Estimates for ideal, clean interfaces

Q: What does ML-r²SCAN+rVV10 give for Im3̄m V(110) on a P6₃/mmc LiNbO₂(0001) substrate (remark: this method failed a lab check: work of separation)?
A: The work of separation is 0.85 J/m².

Q: What does ML-r²SCAN+rVV10 give for Pm3̄m Ni₃Si(100) on a Fm3̄m MgO(100) substrate (remark: this method failed a lab check: work of separation)?
A: The work of separation is 1.1 J/m².